compound & space group & theory & electron band mass [m_e] \\
\hline
orthorhombic Mg3Hg2Se5 & Imm2, #44 & ML-r2SCAN, without spin-orbit coupling, over all directions & 0.146 \\
Cs2RbMg3Bi3Se9 & P21/m & ML-r2SCAN+rVV10 & 0.37 \\
rhombohedral CsCrF6 & R-3m, #166 & ML-r2SCAN+U & 17.7 \\
orthorhombic C4H5Sb3S & Pmn21, #31 & ML-r2SCAN+rVV10 & 0.53 \\
orthorhombic SrLuAsO & Pmc21, #26 & ML-DFT-r2SCAN & 0.46 \\
triclinic BaCu(CO3)2 & P-1, #2 & ML-HSE06 with spin-orbit coupling where it matters, over all directions & 10.7 \\
InRhO3 perovskite & - & ML-r2SCAN+rVV10 & 0.69 \\
triclinic LiSiTeO6 & P1, #1 & ML-DFT-r2SCAN & 7.2 \\